Estimated by a model fitted to DFT

cubic CoGa(110) deposited on cubic YMg(110); ML-estimated r2SCAN+rVV10; ideal work of separation (W_sep): 2.67 J/m^2
cubic CaF2(111) deposited on rhombohedral Th3N4(0001); ML-estimated r2SCAN+rVV10; ideal work of separation (W_sep): 1.43 J/m^2
perovskite Ti3AlN(110) deposited on body-centered tetragonal In(110); ML-estimated r2SCAN+rVV10; ideal work of separation (W_sep): 2.95 J/m^2
Fm-3m Co2MnGe(110) on Fm-3m NaBr(100); ML-estimated r2SCAN+rVV10 (remark: this method failed a lab check: work of separation); ideal work of separation (W_sep): 0.56 J/m^2
tetragonal Ta2B(001) deposited on tetragonal BaHfN2(001); ML-estimated r2SCAN+rVV10 (remark: this method failed a lab check: work of separation); ideal work of separation (W_sep): 1.34 J/m^2
I4/mcm Mo5Si3(101) on P4/mmm FePt(101); ML-estimated r2SCAN+rVV10; ideal work of separation (W_sep): 4.19 J/m^2
α-Ta(100) deposited on chalcopyrite AgGaTe2(103); ML-estimated r2SCAN+rVV10 (remark: this method failed a lab check: work of separation); ideal work of separation (W_sep): 2.71 J/m^2
Ce(111) on LaGaO3(120) (orthorhombic perovskite structure); ML-estimated r2SCAN+rVV10 (remark: this method failed a lab check: a work of adhesion's change between two substrates); separation work: 2.47 J/m^2
Pnma PbCl2(101) on P42/ncm AuI(001); ML-estimated r2SCAN+rVV10; ideal work of separation (W_sep): 0.18 J/m^2
P-3m1 Ni2In3(10-10) on Fm-3m Rb2TeCl6(100); ML-estimated r2SCAN+rVV10 (remark: this method failed a lab check: work of separation); ideal work of separation (W_sep): 0.34 J/m^2
pyrite-type PdSb2(110) deposited on cubic Ir(110); ML-estimated r2SCAN+rVV10; ideal work of separation (W_sep): 3.89 J/m^2
Al(001) bonded to zabuyelite-structured Li2CO3(001); ML-estimated r2SCAN+rVV10 (remark: this method failed a lab check: a work of adhesion's change between two substrates); separation work: 0.31 J/m^2